Output of a DFT surrogate for possibly hypothetical materials (not calculations)

ML-r2SCAN meta-GGA run on TaPd12Al3 (P4/mmm) finished: interband ε_2 at 3 eV = 15
ML-r2SCAN meta-GGA run on Ag4Al10Sr3F (#12) finished: interband ε_2 at 3 eV = 15
ML-r2SCAN meta-GGA run on Ir6NiCo3Al9Mg6 (#147) finished: interband ε_2 at 3 eV = 10
ML-r2SCAN meta-GGA run on RuPd5Nb6 (#71) finished: interband ε_2 at 3 eV = 16
ML-r2SCAN meta-GGA run on NiNdGe (#129) finished: interband ε_2 at 3 eV = 10
ML-r2SCAN meta-GGA run on Sn9Au2Mg3 (#71) finished: interband ε_2 at 3 eV = 12
ML-r2SCAN meta-GGA run on SnZnIr5 (#123) finished: interband ε_2 at 3 eV = 15
ML-r2SCAN meta-GGA run on Sr2TiNi8P10Pd3 (#99) finished: interband ε_2 at 3 eV = 10
ML-r2SCAN meta-GGA run on GaAuRh2 (#123) finished: interband ε_2 at 3 eV = 13
ML-r2SCAN meta-GGA run on SiP4 (#14) finished: interband ε_2 at 3 eV = 14
ML-r2SCAN meta-GGA run on Hf6Cu4Si8Ni (#46) finished: interband ε_2 at 3 eV = 17
ML-r2SCAN meta-GGA run on Th4Zn3Ga4Ag4Au (R-3m) finished: interband ε_2 at 3 eV = 12
ML-r2SCAN meta-GGA run on RuCoHfSb2 (#119) finished: interband ε_2 at 3 eV = 15
ML-r2SCAN meta-GGA run on Ce3TaZr (#63) finished: interband ε_2 at 3 eV = 17
ML-r2SCAN meta-GGA run on RuIr8Ni3CoV2 (#156) finished: interband ε_2 at 3 eV = 22
ML-r2SCAN meta-GGA run on GaPt5Ca2 (#55) finished: interband ε_2 at 3 eV = 12
ML-r2SCAN meta-GGA run on Dy4Ni2InAs4 (C2/m) finished: interband ε_2 at 3 eV = 13
ML-r2SCAN meta-GGA run on AlZn2PtPd (#44) finished: interband ε_2 at 3 eV = 9
ML-r2SCAN meta-GGA run on Sc6V3P8Pt13 (#160) finished: interband ε_2 at 3 eV = 16
ML-r2SCAN meta-GGA run on Ga2In6Ca (#123) finished: interband ε_2 at 3 eV = 9
ML-r2SCAN meta-GGA run on Zr3Rh3Pt2 (P63/mcm) finished: interband ε_2 at 3 eV = 21
ML-r2SCAN meta-GGA run on Pt2Ni3Co2Y3La10 (#187) finished: interband ε_2 at 3 eV = 12
ML-r2SCAN meta-GGA run on NiRhLa (#11) finished: interband ε_2 at 3 eV = 17
ML-r²SCAN+rVV10 run on Sn9TiCe3Sr3Sb17 (#140) finished: interband ε_2 at 3 eV = 17
ML-r²SCAN+rVV10 run on NbZr2Te6 (#12) finished: interband ε_2 at 3 eV = 7.7
ML-r2SCAN meta-GGA run on Au2Hg5Ga4Ti5La2 (#129) finished: interband ε_2 at 3 eV = 14
ML-r2SCAN meta-GGA run on In2Sc (#123) finished: interband ε_2 at 3 eV = 16
ML-r2SCAN meta-GGA run on Mn4LaSr10Ba15 (#123) finished: interband ε_2 at 3 eV = 4.0
ML-r2SCAN meta-GGA run on SnRhLa3 (#62) finished: interband ε_2 at 3 eV = 13
ML-r2SCAN meta-GGA run on Cu2Fe9In18Nb4Ti3 (#166) finished: interband ε_2 at 3 eV = 18
ML-r2SCAN meta-GGA run on AuPtYCa (#65) finished: interband ε_2 at 3 eV = 9
ML-r2SCAN meta-GGA run on AlLa6Ge2 (#225) finished: interband ε_2 at 3 eV = 11